Surrogate-model predictions for real and hypothetical materials:

## Mg9SiSe3S7O (Pc, No. 7), (100) facet
ML-r2SCAN+rVV10 results
azimuthally averaged tensile surface stress: 0.13 N/m

## BaMn3O6 (C2/m, No. 12), (001) facet
ML-r2SCAN+U results
azimuthally averaged tensile surface stress: -0.06 N/m

## K2CeSi2S7 (P21/c), (10-2) surface
ML-r2SCAN+rVV10 results
azimuthally averaged tensile surface stress: 0.10 N/m

## Ac2Er6Cd3Fe2Ge10 (P-3m1, No. 164), (01-11) facet
ML-r2SCAN meta-GGA results
azimuthally averaged tensile surface stress: 0.95 N/m